Machine-learning estimates, not calculations

formula & theory & remark & work of interfacial separation [J/m^2] \\
\hline
BAs (100)/Cs2P3 (001) stack & surrogate r²SCAN+rVV10 & - & 0.5 \\
TiRu (100)/Ti2GaN (10-10) stack & surrogate r²SCAN+rVV10 & - & 2.6 \\
PrMg2 (100)/TaP (001) stack & surrogate r²SCAN+rVV10 & - & 3.2 \\
TmAu (110)/Ag3Sn (100) stack & surrogate r²SCAN+rVV10 & - & 2.1 \\
P42/mnm RuO2(100) on P63/mmc Co(0001) & surrogate r²SCAN+rVV10 & - & 3.1 \\
ZrIr3 (100)/IrP3 (100) stack & surrogate r²SCAN+rVV10 & this method failed a lab check: work of separation & 4.8 \\
TaS2 (0001)/As (0001) stack & surrogate r²SCAN+rVV10 & - & 0.4 \\
PtCoO2 (0001)/Ni2Si (001) stack & surrogate r²SCAN+rVV10 & - & 5.7 \\